Calculated results with some random noise added

formula	symmetry	system	functional	remark	result
zinc-blende GaAs	F-43m	Mg on Ga's site next to Se on As's site	approximate HSE06	-	pairing energy (Mg_{Ga}^{1-} + Se_{As}^{1+} ⇌ (Mg_{Ga}-Se_{As})^{0}, energy cost of separating the pair) 0.61 eV
α-quartz GeO2	P3121	Hf on Ge's site next to P on Ge's site	approximate HSE06	the host may rearrange around Hf_Ge–P_Ge(-1); the host may rearrange around P_Ge(-1)	pairing energy (Hf_{Ge}^{0} + P_{Ge}^{1-} ⇌ (Hf_{Ge}-P_{Ge})^{1-}, energy cost of separating the pair) 0.95 eV
ordered Hf0.5Zr0.5O2	Pc, #7	pair made of an interstitial H atom and a Zr vacancy (H_{i}–V_{Zr}), long-range-ordered alloy	approximate HSE06	v_Zr–H_i(-5) may not be converged; v_Zr can rearrange into a lower defect	pairing energy (Fermi level at the conduction band minimum, energy cost of separating the pair) 0.35 eV
zinc blende GaP	-	pair made of an interstitial H atom and an interstitial H atom (H_{i}–H_{i})	approximate HSE06	-	pairing energy (Fermi level at the valence band maximum, energy cost of separating the pair) -0.1 eV
baddeleyite-type HfO2	-	pair made of an interstitial N atom and a substitutional F impurity at the O site (N_{i}–F_{O})	approximate HSE06	F_O–N_i can rearrange into a lower defect; N_i can rearrange into a lower defect	pairing energy (neutral defects, energy cost of separating the pair) 3.42 eV
diamond-cubic Ge	-	pair made of substitutional S and substitutional Al (S_{Ge}–Al_{Ge})	approximate HSE06	-	acceptor ionization energy (1−/0) 0.52 eV
zinc blende InP	F-43m, #216	pair made of a substitutional N impurity at the P site and a substitutional Cd impurity at the In site (N_{P}–Cd_{In})	approximate HSE06	-	pairing energy (Fermi level in the middle of the gap, energy cost of separating the pair) -0.07 eV
β-Ga2O3	-	pair made of interstitial Ga and a substitutional N impurity at the O site (Ga_{i}–N_{O})	approximate HSE06	-	pairing energy (neutral defects, energy cost of separating the pair) 2.21 eV
zinc blende AlAs	-	Ti hopping between interstitial positions, singly positive, unpaired electrons: 3	approximate r²SCAN	-	ΔE_m for 3D migration 1.39 eV
rutile SnO2	P42/mnm	N on O's site next to Ta on Sn's site	approximate HSE06	-	pairing energy (N_{O}^{1-} + Ta_{Sn}^{1+} ⇌ (N_{O}-Ta_{Sn})^{0}, energy cost of separating the pair) 0.7 eV
alpha-Al2O3	R-3c, #167	pair made of an O vacancy and a substitutional N impurity at the O site (V_{O}–N_{O})	approximate HSE06	-	pairing energy (N_{O}^{1+} + V_{O}^{2+} ⇌ (N_{O}-V_{O})^{3+}, energy cost of separating the pair) 0.38 eV
wurtzite AlN	P63mc	C on N's site next to Ge on Al's site	approximate HSE06	-	pairing energy (Fermi level in the middle of the gap, energy cost of separating the pair) 1.26 eV
α-quartz SiO2	P3221	S on O's site next to Zr on Si's site	approximate HSE06	-	pairing energy (Fermi level in the middle of the gap, energy cost of separating the pair) 0.23 eV
diamond cubic Si	Fd-3m	S on Si's site next to a vacancy of Si	approximate HSE06	-	pairing energy (S_{Si}^{1+} + V_{Si}^{0} ⇌ (S_{Si}-V_{Si})^{1+}, energy cost of separating the pair) 2.65 eV
β-Si3N4	-	Mn hopping between interstitial positions, doubly positive, unpaired electrons: 5	approximate r²SCAN	-	migration barrier E_m in the [0 0 1] direction 0.34 eV
wurtzite GaN	P63mc	Fe on Ga's site next to a vacancy of Ga	approximate HSE06	-	pairing energy (neutral defects, energy cost of separating the pair) 0.04 eV